Compound & Space group & System & Functional & Remark & Transition level above valence band (+1/0) [eV] \\
\hline
Zr2WO4(AsO4)2 & Pbcn & F on O's site & ML-r²SCAN with HSE06 band edges & further charges may be stable & 3.8 \\
Sr4SbAsO & I4mm & Te on Sb's site & ML-DD-RSH-CAM & further charges may be stable & 1.9 \\
MoO2Br2 & Pmc21 & Se on Br's site & ML-r²SCAN+rVV10 with HSE06 band edges & further charges may be stable & 1.3 \\
zinc silicate & I-42d, #122 & fluorine dopant on an oxygen site (F$_{O}$) & ML-HSE06 & further charges may be stable & 4.7 \\
HfSi$_3$O$_8$ & P1, #1 & interstitial silicon (Si$_{i}$) & ML-HSE06 & further charges may be stable & 4.6 \\
lanthanum borate & P2$_1$/m, #11 & hafnium dopant on a lanthanum site (Hf$_{La}$) & ML-r²SCAN with HSE06 band edges & further charges may be stable & 5.1 \\
Zn$_2$GaO$_2$N & Cmc2$_1$, #36 & silicon dopant on a gallium site (Si$_{Ga}$) & ML-r²SCAN with HSE06 band edges & further charges may be stable & 2.6 \\
ZnPtF$_6$ & R-3, #148 & oxygen dopant on a fluorine site (O$_{F}$) & ML-HSE06 & further charges may be stable & 0.5 \\